* TiSi2/SiGe (110) stack: ML-r2SCAN with HSE06 band edges (remark: this method failed a lab check) Schottky barrier to the conduction band 0.64 eV
* a-Ge0.53As0.39Si0.08: ML-r2SCAN+D3 (remark: a learned potential made the glass) ΔE_form -0.09 eV atom⁻¹
* O3Cl [P-1], (-111) surface: ML-r2SCAN+rVV10 surface formation energy 0.10 J m-2
* In2Co5Pd20Au3 [P-4]: ML-r²SCAN unscreened plasma frequency 3.93 eV